ML estimates (not simulated directly)

With ML-r2SCAN+U and HSE06, we obtain for EuTiF$_6$ (Fm$\bar{3}$m) a static ε$_r$ of 6.3.
Calculations on ZnInAsSe (R3m) with ML-r2SCANh yield a static ε$_r$ of 12.
With ML-r2SCAN+U and PBEsol+U, we obtain for SrHgAs$_2$O$_7$ (P$\bar{1}$) a static ε$_r$ of 12.
Calculations on Sr$_8$Be$_2$GeSi$_5$O$_{16}$(BO$_3$)$_4$ (P2) with ML-DFT (r2SCAN) yield a static ε$_r$ of 8.
Calculations on K$_2$BaSb$_2$O$_7$ (I4/mmm) with ML-DFT (r2SCAN) yield a static ε$_r$ of 13.
With ML-r2SCAN+rVV10 and PBEsol, we obtain for CsGdZnSe3 (Cmcm) a static ε$_r$ of 11.
Calculations on Ba3(AsO4)2 (R-3m) with ML-DFT (r2SCAN) yield a static ε$_r$ of 17.
With ML-DFT (r2SCAN), we obtain for AgCuF$_6$ (R$\bar{3}$) a static ε$_r$ of 11.
With ML-r2SCAN and r2SCAN+rVV10, we obtain for Rb$_4$Hf$_6$Te$_7$S$_7$ (C2/m) a static ε$_r$ of 20.
Calculations on K$_4$GeTe$_4$ (P$\bar{4}$3n) with ML-r2SCAN+rVV10 yield a static ε$_r$ of 7.
Calculations on Ag2Ge12O25 (P1) with ML-hybrid DFT (HSE06) yield a static ε$_r$ of 10.
With ML-r2SCAN and r2SCAN+rVV10, we obtain for hexagonal AcBiC3O9 (P63/m) a static ε$_r$ of 14.
With ML-r2SCAN and r2SCAN+rVV10, we obtain for Ga$_2$Ge$_3$Sb$_4$Pt$_3$S$_{12}$ (P2$_1$/c) a static ε$_r$ of 17.
Calculations on Zn$_5$TeS$_4$ (I$\bar{4}$m2) with ML-r2SCANh yield a static ε$_r$ of 9.
Calculations on Ba$_2$InTaO$_6$ (Fm$\bar{3}$m) with ML-DFT (r2SCAN) yield a static ε$_r$ of 27.
With ML-r2SCAN and r2SCAN+rVV10, we obtain for SnS (P2$_1$2$_1$2$_1$) a static ε$_r$ of 24.
With ML-hybrid DFT (HSE06), we obtain for Li$_2$Ti$_{12}$O$_{25}$ (P1) a static ε$_r$ of 29.
Calculations on Ca$_9$La$_2$O$_{12}$ (C2/m) with ML-hybrid DFT (HSE06) yield a static ε$_r$ of 20.
With ML-r2SCAN+U and HSE06, we obtain for KVO(AsO$_4$) (Pna2$_1$) a static ε$_r$ of 9.
Calculations on SrVSeO$_6$ (P$\bar{3}$1c) with ML-r2SCAN and HSE06 yield a static ε$_r$ of 14.
Calculations on Sr3NbV2O9 (C2) with ML-r2SCAN+U and HSE06 yield a static ε$_r$ of 43.
Calculations on Na$_5$Li$_3$Ti$_2$S$_8$ (C2/c) with ML-r2SCAN and r2SCAN+rVV10 yield a static ε$_r$ of 9.
Calculations on MgSi$_2$B$_{12}$ (Imma) with ML-r2SCANh yield a static ε$_r$ of 12.
Calculations on MnTaO$_3$ (P$\bar{1}$) with ML-DFT (r2SCAN) yield a static ε$_r$ of 20.